# Properties predicted by machine learning for known or invented materials

Calculations on In1 Ir2 Pd1 (Cmm2) with ML-r2SCAN meta-GGA yield a plasma frequency of 4.41 eV.
With ML-r2SCAN meta-GGA, we obtain for Ag1 Ga2 Mg6 (P-3m1) a plasma frequency of 5.95 eV.
With ML-r2SCAN meta-GGA, we obtain for Cu8 Ga4 Zr1 (I4/mmm) a plasma frequency of 4.62 eV.
With ML-r2SCAN meta-GGA, we obtain for Hf1 Os1 P1 (C2/m) a plasma frequency of 3.24 eV.
With ML-r2SCAN meta-GGA, we obtain for Co1 Mn1 Sb2 Sr1 (I-4m2) a plasma frequency of 1.53 eV.
Calculations on Nb9Zn2Al (P3m1) with ML-r2SCAN meta-GGA yield a plasma frequency of 3.47 eV.
Calculations on Sb1 Sc3 Si1 (I4/mmm) with ML-r2SCAN meta-GGA yield a plasma frequency of 2.45 eV.
Calculations on Mn1 Ni3 (Pmmm) with ML-r2SCAN meta-GGA yield a plasma frequency of 5.76 eV.